# Approximate values from a learned model for real and hypothetical materials (not simulated directly)

[ML-DFT (r2SCAN)] PrY₇V₈O₃₂ (space group No. 160), (101̄1) surface, from the bulk band edges (remark: 4f levels left out): ionization energy = 7.13 eV
[ML-hybrid DFT (HSE06)] Mg3CdSe4 (space group P-43m), (100) surface, from the bulk band edges: ionization energy = 6.66 eV
[ML-DFT (r2SCAN)] K₄Hf₆AlSbPb₂O₂₂ (space group No. 15), (1 1 1̄) surface, from the bulk band edges: ionization energy = 6.02 eV
[ML-DFT (r2SCAN)] La₃BiO₃ (space group No. 12), (0 0 1) surface, from the bulk band edges: ionization energy = 2.15 eV
[ML-hybrid DFT (HSE06)] NbVO₅ (space group No. 132), (1 0 2) surface, from the bulk band edges: ionization energy = 9.70 eV
[ML-DFT (r2SCAN)] SrNH (space group P6/m), (11-21) surface, from the bulk band edges: ionization energy = 3.22 eV
[ML-hybrid DFT (HSE06)] V3Al6O11 (space group P-3m1), (0001) surface, from the bulk band edges: ionization energy = 4.20 eV
[ML-hybrid DFT (HSE06)] AlSi₄C₄N (space group No. 160), (112̄0) surface, from the bulk band edges: ionization energy = 6.07 eV
[ML-hybrid DFT (HSE06)] Ni2GaTaO6 (space group P21/c), (100) surface, from the bulk band edges: ionization energy = 7.68 eV
[ML-DFT (r2SCAN)] Mg2GaPN4 (space group Pmn21), (120) surface, from the bulk band edges: ionization energy = 4.65 eV
[ML-DFT (r2SCAN)] BaAl₂ThO₆ (space group No. 2), (2 1̄ 3) surface, from the bulk band edges: ionization energy = 6.41 eV
[ML-hybrid DFT (HSE06)] EuMoO₄F (space group No. 12), (0 0 1) surface, from the bulk band edges: ionization energy = 9.62 eV
[ML-hybrid DFT (HSE06)] Ba4ZrO6 (space group I4/mmm), (101) surface, from the bulk band edges: ionization energy = 4.34 eV
[ML-hybrid DFT (HSE06)] Cu₂ZnO₄ (space group No. 141), (1 0 0) surface, from the bulk band edges: ionization energy = 7.68 eV
[ML-DFT (r2SCAN)] Ca₂NBr (space group No. 166), (101̄4) surface, from the bulk band edges: ionization energy = 3.90 eV
[ML-hybrid DFT (HSE06)] NaAgF₂ (space group No. 156), (101̄0) surface, from the bulk band edges: ionization energy = 6.60 eV